Crystal & Space group & Case & Theory & Result \\
\hline
TbSm2Mg2AlNi6 & Cmc21 & (310) surface & ML-RPBE & RPBE adsorption energy of NH2 -0.90 eV \\
RhAlGe2 & Pmn21 & (101) surface & ML-BEEF-vdW, on RPBE's structures & adsorption energy ΔE_H calculated with the BEEF-vdW functional -0.18 eV \\